trigonal La2Al3Si3Ir4 (space group No. 162) by ML-r²SCAN => estimated energy gap 0.00 eV
monoclinic SrNdAlGeO6 (space group No. 15), H_i defect by ML-HSE (remark: further charges may be stable; 4f levels left out) => acceptor level (0/-) above E_v 4.35 eV
interface of LaAl0.75Sc0.25O3 with Sr0.5Ca0.5Sn0.25Ti0.75O3, pseudomorphic on LSAT(001) by an ML model of a dielectric-dependent hybrid + SOC (remark: this method failed a lab check) => conduction band lineup (Sr0.5Ca0.5Sn0.25Ti0.75O3 measured from LaAl0.75Sc0.25O3) -2.06 eV
interface of K0.5Na0.5TaO3 with KSbCr3, pseudomorphic on KTaO3(001) by an ML model of a dielectric-dependent hybrid + SOC (remark: this method failed a lab check) => valence band lineup (K0.5Na0.5TaO3 measured from KSbCr3) -0.28 eV
trigonal zirconium indium boride ZrInB (space group No. 164) by ML-r²SCAN => E_f -0.65 eV/atom
CaAl2Se4 (space group Cccm), Se on Ca's site by ML-HSE (remark: further charges may be stable) => acceptor level (0/-) above E_v 1.81 eV
Sc3SnS2 (space group Pmma) by ML-r²SCAN => rigidity modulus 50 GPa
Ir on AlGaN2(0001) by ML-r2SCAN with HSE06 band edges (remark: this method failed a lab check) => n-type SBH 2.75 eV
Si0.65625Ge0.34375/Ge on Si0.5Ge0.5(001) by ML-HSE06 + SOC (remark: this method failed a lab check) => valence band lineup (Si0.65625Ge0.34375 measured from Ge) -0.62 eV
Eu2Ge2O7 (space group C2/m), (110) surface, from the bulk band edges by ML-r²SCAN => ionization potential 6.44 eV
tetragonal strontium calcium oxide SrCaO2 (space group No. 141), Li_Sr defect by ML-r2SCAN with HSE06 band edges (remark: further charges may be stable) => acceptor level (0/-) above E_v 0.91 eV
Sr2ZnS3 (space group Pnma), P on S's site by ML-HSE (remark: further charges may be stable) => acceptor level (0/-) above E_v 1.30 eV